Please note that all values here are machine-learned estimates of the indicated method's results, not actual calculations or measurements. Some random noise has been added.

The ML-DFT (r2SCAN) prediction for the interfacial work of separation (both surfaces relaxed, impurity retained by the one that binds it more strongly) of the Pb(111)-on-MoSi₂(001) interface carrying 3.9 atoms/nm² of hydrogen (remark: not checked against measurements) is 0.60 J m⁻².
ML-DFT (r2SCAN) predicts the separation energy per unit area (after relaxation, impurity kept on the side that minimizes the energy) for Au(001) bonded to OsO₂(110) with sulfur at an areal density of 3.7 nm^-2 in between (remark: not checked against measurements) to be 0.54 J m⁻².
For the Mg(0001)/NbC(001) interface with 6.4 boron atoms per square nanometre (remark: this method has passed no lab check, and failed one on pairs that react), the relaxed work of separation at the ML-r2SCAN+rVV10 level of theory is about 1.7 J m⁻².
Within ML-DFT (r2SCAN), the relaxed work of separation for an interface holding a sheet density of 1.3e15 chlorine atoms per cm² between K(110) and Ta-terminated tungsten carbide-type TaN(0001) (remark: not checked against measurements) comes to 0.1 J m⁻².
For the film-substrate work of separation (including relaxation, with the impurity remaining on the surface where it is more stable) of Ir(111) on baddeleyite-type ZrO₂(111) with an amount of nitrogen equivalent to 0.12 ML trapped beneath the film (remark: this method failed a lab check: a work of adhesion's change between two substrates), ML-r2SCAN+rVV10 yields 1.19 J m⁻².
For the interface between Ni(111) and N-terminated Ta₂N(112̄1) containing 12.7 hydrogen atoms per square nanometre (remark: this method has passed no lab check, and failed one on pairs that react), we find the ML-r2SCAN+rVV10 relaxed work of separation to be about 1.7 J m⁻².
